β-Al0.75Ga1.25O3/β-AlGaO3 heterostructure, strained to β-Ga2O3 (010) by an ML model of a dielectric-dependent hybrid + spin-orbit coupling (remark: this method failed a lab check) => valence band discontinuity ΔEv (positive if higher in β-Al0.75Ga1.25O3) 0.03 eV
potassium niobate/SrHf0.75Sn0.25O3 heterostructure, strained to SrSnO3 (001) by an ML model of a dielectric-dependent hybrid + spin-orbit coupling (remark: this method failed a lab check) => valence band discontinuity ΔEv (positive if higher in KNbO3) 0.71 eV
β-Al0.25In0.5Ga1.25O3/β-Al1.5In0.5O3 heterostructure, strained to β-Al0.5In0.5GaO3 (001) by an ML model of a dielectric-dependent hybrid + spin-orbit coupling (remark: this method failed a lab check) => valence band discontinuity ΔEv (positive if higher in β-Al0.25In0.5Ga1.25O3) 0.44 eV
BaZr0.25Ti0.75O3/BaSnO3 on BiAl0.5Lu0.5O3(001) by an ML model of a dielectric-dependent hybrid + spin-orbit coupling (remark: this method failed a lab check) => valence band discontinuity ΔEv (positive if higher in BaZr0.25Ti0.75O3) 0.65 eV
Ba0.5Ca0.5HfO3/YGa0.5In0.5O3 on KTaO3(001) by an ML model of a dielectric-dependent hybrid + spin-orbit coupling (remark: this method failed a lab check) => valence band discontinuity ΔEv (positive if higher in Ba0.5Ca0.5HfO3) -0.39 eV
β-Al1.5In0.5O3/β-AlIn0.5Ga0.5O3 heterostructure, strained to β-Ga2O3 (010) by an ML model of a dielectric-dependent hybrid + spin-orbit coupling (remark: this method failed a lab check) => valence band discontinuity ΔEv (positive if higher in β-Al1.5In0.5O3) -0.18 eV
PbHf0.25Ge0.75O3/Ba0.5Sr0.5TiO3 heterostructure, strained to Ba0.5Sr0.5TiO3 (001) by an ML model of a dielectric-dependent hybrid + spin-orbit coupling (remark: this method failed a lab check) => valence band discontinuity ΔEv (positive if higher in PbHf0.25Ge0.75O3) 0.48 eV
lead hafnate/lead titanate heterostructure, strained to SrTiO3 (001) by an ML model of a dielectric-dependent hybrid + spin-orbit coupling (remark: this method failed a lab check) => valence band discontinuity ΔEv (positive if higher in PbHfO3) -0.20 eV
SrZrO3/K0.5Ag0.5TaO3 on K0.5Ag0.5TaO3(001) by an ML model of a dielectric-dependent hybrid + spin-orbit coupling (remark: this method failed a lab check) => valence band discontinuity ΔEv (positive if higher in SrZrO3) -0.58 eV
La0.5Y0.5Sc0.75Lu0.25O3/lanthanum scandate heterostructure, strained to PbZrO3 (001) by an ML model of a dielectric-dependent hybrid + spin-orbit coupling (remark: this method failed a lab check) => valence band discontinuity ΔEv (positive if higher in La0.5Y0.5Sc0.75Lu0.25O3) 0.15 eV
β-Ga2O3/β-Al0.25In0.5Ga1.25O3 heterostructure, strained to β-In0.25Ga1.75O3 (010) by an ML model of a dielectric-dependent hybrid + spin-orbit coupling (remark: this method failed a lab check) => valence band discontinuity ΔEv (positive if higher in β-Ga2O3) -0.10 eV
Sr0.5Pb0.5ZrO3/lead metastannate heterostructure, strained to LaScO3 (001) by an ML model of a dielectric-dependent hybrid + spin-orbit coupling (remark: this method failed a lab check) => valence band discontinuity ΔEv (positive if higher in Sr0.5Pb0.5ZrO3) 0.37 eV
Ba0.5Ca0.5Zr0.75Ge0.25O3/Sr0.5Pb0.5SnO3 heterostructure, strained to NdGaO3 (001) by an ML model of a dielectric-dependent hybrid + spin-orbit coupling (remark: this method failed a lab check) => valence band discontinuity ΔEv (positive if higher in Ba0.5Ca0.5Zr0.75Ge0.25O3) -1.00 eV
Sr0.5Ca0.5Zr0.5Ti0.5O3/Ba0.5Ca0.5SnO3 heterostructure, strained to Sr0.5Pb0.5Hf0.75Ge0.25O3 (001) by an ML model of a dielectric-dependent hybrid + spin-orbit coupling (remark: this method failed a lab check) => valence band discontinuity ΔEv (positive if higher in Sr0.5Ca0.5Zr0.5Ti0.5O3) 0.51 eV
CaSn0.5Ge0.5O3/lead titanate heterostructure, strained to LaScO3 (001) by an ML model of a dielectric-dependent hybrid + spin-orbit coupling (remark: this method failed a lab check) => valence band discontinuity ΔEv (positive if higher in CaSn0.5Ge0.5O3) -1.60 eV
β-Al0.5In0.5GaO3/β-AlIn0.25Ga0.75O3 on β-Al0.5Ga1.5O3(−201) by an ML model of a dielectric-dependent hybrid + spin-orbit coupling (remark: this method failed a lab check) => valence band discontinuity ΔEv (positive if higher in β-Al0.5In0.5GaO3) 0.49 eV
sodium niobate/potassium metaantimonate heterostructure, strained to Ca0.5Pb0.5Sn0.5Ti0.5O3 (001) by an ML model of a dielectric-dependent hybrid + spin-orbit coupling (remark: this method failed a lab check) => valence band discontinuity ΔEv (positive if higher in NaNbO3) 0.36 eV
barium zirconate/Ba0.5Pb0.5Hf0.25Sn0.75O3 heterostructure, strained to BiScO3 (001) by an ML model of a dielectric-dependent hybrid + spin-orbit coupling (remark: this method failed a lab check) => valence band discontinuity ΔEv (positive if higher in BaZrO3) -0.45 eV
sodium tantalate/LaAl0.5Sc0.5O3 heterostructure, strained to SrSn0.5Ti0.5O3 (001) by an ML model of a dielectric-dependent hybrid + spin-orbit coupling (remark: this method failed a lab check) => valence band discontinuity ΔEv (positive if higher in NaTaO3) -0.08 eV
β-In0.25Ga1.75O3/β-AlIn0.5Ga0.5O3 on β-Al0.5Ga1.5O3(010) by an ML model of a dielectric-dependent hybrid + spin-orbit coupling (remark: this method failed a lab check) => valence band discontinuity ΔEv (positive if higher in β-In0.25Ga1.75O3) 0.00 eV
Ba0.5Sr0.5Hf0.25Sn0.75O3/lead metastannate heterostructure, strained to SrTiO3 (001) by an ML model of a dielectric-dependent hybrid + spin-orbit coupling (remark: this method failed a lab check) => valence band discontinuity ΔEv (positive if higher in Ba0.5Sr0.5Hf0.25Sn0.75O3) -1.14 eV
β-Al0.75Ga1.25O3/β-Al0.5In0.5GaO3 heterostructure, strained to β-Al0.25Ga1.75O3 (010) by an ML model of a dielectric-dependent hybrid + spin-orbit coupling (remark: this method failed a lab check) => valence band discontinuity ΔEv (positive if higher in β-Al0.75Ga1.25O3) -0.22 eV
SrHf0.5Sn0.5O3/lead zirconate heterostructure, strained to Ba0.5Pb0.5Zr0.25Sn0.75O3 (001) by an ML model of a dielectric-dependent hybrid + spin-orbit coupling (remark: this method failed a lab check) => valence band discontinuity ΔEv (positive if higher in SrHf0.5Sn0.5O3) -1.38 eV
β-Al0.75Ga1.25O3/β-Al1.25In0.5Ga0.25O3 heterostructure, strained to β-Al1.5In0.25Ga0.25O3 (001) by an ML model of a dielectric-dependent hybrid + spin-orbit coupling (remark: this method failed a lab check) => valence band discontinuity ΔEv (positive if higher in β-Al0.75Ga1.25O3) -0.05 eV